ML-r2SCAN gives Ta30Ti3BiC27 (Cmmm) a reflectance trough wavelength of 461 nm. ML-r2SCAN predicts that Hf3AuAl3Ge2 (P-62m) has a reflectance trough wavelength of 472 nm. ML-r2SCAN predicts that Ag₂Zn₄Sc₁₂B₃ (P4/mmm) has a reflectance trough wavelength of 499 nm. ML-r2SCAN+rVV10 predicts that Mn₃MgTe₅ (R3̄m) has a reflectance trough wavelength of 602 nm. ML-r2SCAN gives UGe2 (Cmcm) a reflectance trough wavelength of 455 nm. ML-r2SCAN+U predicts that HfFeBa₂O₆ (Imm2) has a reflectance trough wavelength of 596 nm. ML-r2SCAN gives Ru₂LiB₂ (Cmmm) a reflectance trough wavelength of 572 nm. ML-r2SCAN gives Pu₂GeN₄ (P3̄m1) a reflectance trough wavelength of 560 nm.